Rough figures, taken from calculations and perturbed at random.

[approximate HSE06 hybrid DFT] The binding energy (positive if they attract) (between neutral defects) for the Zn_Si–N_Si center in c-silicon is 1.90 eV.
With exchange and correlation described by approximate HSE06 hybrid DFT, the binding energy (positive if they attract) (between neutral defects) for the Se_Si–S_Si center in diamond cubic silicon is about 2.1 eV.
Density functional theory with approximate HSE06 hybrid DFT puts the binding energy (positive if they attract) (between neutral defects) for the Si_N–Ge_Si center in β-silicon nitride (remark: Ge_Si–Si_N(0) can rearrange into a lower defect; Ge_Si–Si_N can rearrange into a lower defect) at about 1.7 eV.
We consider C on Ga's site next to In on Ga's site in wurtzite GaN (P63mc), for which the approximate HSE06 hybrid DFT binding energy (positive if they attract) (between neutral defects) is 0.59 eV.
System: the Ti_Zr–Ca_Zr center in monoclinic zirconia (P2₁/c) (remark: the host may rearrange around Ca_Zr–Ti_Zr(0); the host may rearrange around Ca_Zr(0)); functional: approximate HSE06 hybrid DFT; binding energy (positive if they attract) (between neutral defects): about 1.0 eV.
For N on O's site next to a vacancy of Y in cubic Y2O3 (Ia-3), the binding energy (positive if they attract) (between neutral defects) at the approximate HSE06 hybrid DFT level of theory is about 4.62 eV.
According to approximate HSE06 hybrid DFT, the binding energy (positive if they attract) (between neutral defects) for the Hf_Al–F_O center in sapphire (alumina) equals about 1.4 eV.
The entry for the V_Ga–O_P center in cubic gallium phosphide (remark: v_Ga can rearrange into a lower defect) records the approximate HSE06 hybrid DFT binding energy (positive if they attract) (between neutral defects) as 2.3 eV.
The short answer is that the approximate HSE06 hybrid DFT binding energy (positive if they attract) (between neutral defects) for Hf on Zr's site next to N on O's site in monoclinic ZrO2 (P21/c) is 0.20 eV.
